Values estimated by a neural network for possibly hypothetical materials:

ML-r²SCAN gives orthorhombic MgAg2La2 (space group Pmmn) a DOS at the Fermi level of 0.95 per eV per atom.

ML-r²SCAN predicts that orthorhombic DyPtAu (space group Pnma) has a DOS at the Fermi level of 0.414 per eV per atom.

ML-r²SCAN predicts that Tb4Ru7Sn6 (space group Im-3m) has a DOS at the Fermi level of 0.680 per eV per atom.

ML-r²SCAN gives Pt3Sr8Pd (space group P-31m) a DOS at the Fermi level of 0.354 per eV per atom.

ML-r²SCAN predicts that Sr2Zn4Ir3Ge (space group P-4m2) has a DOS at the Fermi level of 0.390 per eV per atom.

ML-r²SCAN predicts that tetragonal Ca2Ag3Zn4Al (space group P4/mmm) has a DOS at the Fermi level of 0.460 per eV per atom.

ML-r²SCAN predicts that trigonal La3ScAl8 (space group P3m1) has a DOS at the Fermi level of 0.639 per eV per atom.

ML-r²SCAN predicts that Zr3Rh3GeAs2 (space group P-62m) has a DOS at the Fermi level of 0.622 per eV per atom.

ML-r²SCAN gives hexagonal Sc3MnMo2Ti3 (space group P-62m) a DOS at the Fermi level of 1.00 per eV per atom.

ML-r²SCAN gives orthorhombic GePt5Au2 (space group Fmmm) a DOS at the Fermi level of 0.548 per eV per atom.

ML-r²SCAN gives monoclinic LiHfNb2P4 (space group P2/m) a DOS at the Fermi level of 0.417 per eV per atom.

ML-r²SCAN gives Pd7GeSb2 (space group I4/mmm) a DOS at the Fermi level of 0.275 per eV per atom.

ML-r²SCAN predicts that tetragonal ZrIrC2 (space group P4/nmm) has a DOS at the Fermi level of 0.328 per eV per atom.

ML-r²SCAN predicts that rhombohedral Ba2Pd2Zn (space group R-3m) has a DOS at the Fermi level of 0.584 per eV per atom.

ML-r²SCAN predicts that PtSZn6 (space group R-3m) has a DOS at the Fermi level of 0.237 per eV per atom.

ML-r²SCAN predicts that VMgTi6Te12 (space group C2) has a DOS at the Fermi level of 0.380 per eV per atom.